Machine-learning estimates, not calculations

FePt(101) deposited on cubic HfO2(111) was studied in ML-r2SCAN+rVV10 (remark: this method failed a lab check: work of separation), where its work of separation W_sep equals 1 J/m^2.
La2Hf2O7(110) deposited on CaF2(110) was studied in ML-r2SCAN+rVV10, where its work of separation W_sep equals 1.1 J/m^2.
Ba(110) on NbB(010) was studied in ML-r2SCAN+rVV10 (remark: this method has passed no lab check, and failed one on pairs that react), where its work of separation W_sep equals 1.6 J/m^2.
Within ML-r2SCAN+rVV10, Ni3C(10-14) deposited on RuTe2(100) (remark: this method failed a lab check: work of separation) is found to have a work of separation W_sep of 2.3 J/m^2.
Within ML-r2SCAN+rVV10, RbHoS2(10-14) deposited on NaHF2(01-12) is found to have a work of separation W_sep of 0.4 J/m^2.
Within ML-r2SCAN+rVV10, YCo5(0001) deposited on SnSb2Te4(0001) (remark: this method failed a lab check: work of separation) is found to have a work of separation W_sep of 1.6 J/m^2.
Within ML-r2SCAN+rVV10, NbB(001) deposited on Ta(110) is found to have a work of separation W_sep of 4.7 J/m^2.
ThGe(100) deposited on Fe3Al(100) was studied in ML-r2SCAN+rVV10, where its work of separation W_sep equals 2.8 J/m^2.